# Surrogate-model predictions for real and hypothetical materials

| crystal | symmetry | theory | remark | result |
|---|---|---|---|---|
| BiCuMo2O8 | C2/m, no. 12 | ML-r2SCAN | - | isotropic average of the lattice thermal conductivity tensor at 300 K without isotopic disorder (phonon Boltzmann equation, r2SCAN meta-GGA) 1.38 W/m·K |
| Zr3AlCd6Au6 | Cmcm, no. 63 | ML-r2SCAN | - | shear modulus 34.1 GPa |
| Pt(001) on LaAlO3(10−14) (rhombohedral perovskite structure) | - | ML-r2SCAN+rVV10 with HSE06 band edges | - | n-type Schottky barrier 2.37 eV |
| C12H17PS | P1 | ML-r2SCAN+rVV10 | - | isotropic average of the lattice thermal conductivity tensor at 300 K without isotopic disorder (phonon Boltzmann equation, r2SCAN meta-GGA) 1.44 W/m·K |
| Lu17PtAl6O36 | P1 | ML-r2SCAN | - | ε(0) 13.3 |
| Co(0001) on Ta2C(01−12) (anti-CdI2 structure) | - | ML-r2SCAN+rVV10 | this method failed a lab check | W_sep 3.92 J/m2 |
| CsCa2Ti5AlGeO16 | P1, no. 1 | ML-r2SCAN | - | m_h 7.8 m₀ |
| Na3TlIn2Cl8 | C2/m, no. 12 | ML-r2SCAN and r2SCAN+rVV10 | - | ε(0) 10.7 |
| Cs2Mg3F8 | C2/m, no. 12 | ML-r2SCAN | - | ion-clamped dielectric constant 1.97 |
| In0.5625Ga0.4375As/Al0.875Ga0.125As0.0625Sb0.9375 on InAs(001) | - | ML-HSE06 + SOC | this method failed a lab check | conduction-band edge of Al0.875Ga0.125As0.0625Sb0.9375 above that of In0.5625Ga0.4375As 1.29 eV |
| La6Eu2ReH22 | C2/m, no. 12 | ML-r2SCAN | - | unscreened plasma frequency 0.57 eV |
| (001) Sc2CoP surface | P2_1/m, no. 11 | ML-LDA | - | γ_surf 1.49 J/m2 |
| La2CoSnO6 | C2/m, no. 12 | ML-r2SCAN+U | - | electron effective mass 4.8 m₀ |
| BaLa2Nb2Ru2Au | R-3m, no. 166 | ML-r2SCAN | - | shear modulus 19.0 GPa |
| (010) Y5ScIr6 surface | Cmmm, no. 65 | ML-r2SCAN | - | γ_surf 1.52 J/m2 |
| Hg0.5625Zn0.4375S–AlAs0.625P0.375 heterointerface on GaAs(001) | - | ML-HSE06 + SOC | this method failed a lab check | valence-band edge of Hg0.5625Zn0.4375S above that of AlAs0.625P0.375 -0.40 eV |